Approximate values: calculated results with some random noise added.

In this work, the energy of segregation from the bulk for wide sample 4 of an amorphous Ti0.50Si0.50 contact on Si with S at interstitial site 1 of the film (neighbours: 1 Ti, 5 Si) at the approximate HSE06 + SOC level is about -2.47 eV.
Density functional theory with approximate DFT-r2SCAN puts the energy of the Si-site substitutional defect in the first atomic layer on the Si0.5Ge0.5 side, relative to the primary interface site for Ga in place of Ge or Si at the interface of Si0.5Ge0.5 on Si(110) (1.19×10¹⁴ per cm²) (remark: the alloy is an ordered stand-in) at about 0.03 eV.
This section concerns a vertical WSi2N4/SnSb2Te4 heterostructure of monolayers, whose barrier height for electrons going from the bottom layer to the top layer in approximate r2SCAN+rVV10 with HSE06 band edges is 1.50 eV.
We report the approximate DFT-r2SCAN upper-bound estimate of the three-dimensional migration energy barrier for migration of the Ru interstitial in wurtzite aluminum nitride (q=+1, unpaired electrons: 1) (remark: r2SCAN's barrier changed by +0.38 eV from the smaller supercell to the larger, so it may not be converged in the cell's size; The lowest form's or the saddle's largest moves, in the smaller cell and then in HSE06, add up to over 0.8 Å, so HSE06's value is less sure) as about 2.7 eV.
When a Ti–vacancy defect pair (Ti_Mg–V_O) in rock-salt magnesia is treated with approximate DFT-r2SCAN, the complex binding energy ((Ti_Mg-V_O)^{2+} formed from Ti_Mg^{+} + V_O^{+}, energy released on pairing) is about 0.0 eV.
Approximate r2SCAN with HSE06 band edges Ec − EF at the interface for a film of Ni2In on 4H-SiC(0001) (remark: this method failed its lab check): 1.59 eV.
As for P substituting for Si in plane 2 (site 2, 4 Si neighbors) at the a-Ni0.50Si0.50/Si interface, sample 2, the energy of segregation from the bulk with approximate r2SCAN (VASP, unrelaxed, cells: 4) comes out at about -0.8 eV.
Estimated barrier height for electrons going from the substrate to the film for Cmcm La3TaO7(110) on C2/c YNbO4(22-1) (approximate r2SCAN+rVV10 with HSE06 band edges): about 0.99 eV.
If approximate DFT-HSE06 is used for Li on Al's site next to Li on Al's site in wurtzite AlN (P63mc) (remark: the host may rearrange around Li_Al–Li_Al(0); Li_Al–Li_Al can rearrange into a lower defect), the resulting complex binding energy ((Li_Al-Li_Al)^{0} formed from Li_Al^{0} + Li_Al^{0}, energy released on pairing) is about 0.77 eV.
As for Ta migration by the vacancy mechanism in GeO2 (P42/mnm, rutile, on Ge's site, paired with a vacancy of Ge, charge -3), the maximum saddle-point energy of jumps in which the solute moves with approximate DFT-r2SCAN comes out at 3.3 eV.
We consider a Mg–Mg defect pair (Mg_In–Mg_In) in zinc-blende indium(III) phosphide (F-43m, #216) (remark: the host may rearrange around Mg_In–Mg_In(0)), for which the approximate DFT-HSE06 complex binding energy (neutral pair from neutral constituents, energy released on pairing) is about 0.2 eV.
Approximate r2SCAN+rVV10 | monolayer SnSe2 on Ti(10-10) (remark: the sheet didn't stay whole) | rigid work of separation | 7.20 J/m2
For a C–Cl defect pair (C_O–Cl_O) in corundum (aluminum oxide) (remark: C_O–Cl_O(-1) has rearranged away from the named sites), the approximate DFT-r2SCAN acceptor ionization energy (-/0) is about 4.13 eV.
We consider the cubic CoSi(110)/orthorhombic MoO3(100) interface (remark: this method failed a lab check: a barrier's change between two metals on one substrate), for which the approximate r2SCAN+rVV10 with HSE06 band edges EF − Ev at the interface is 3.1 eV.
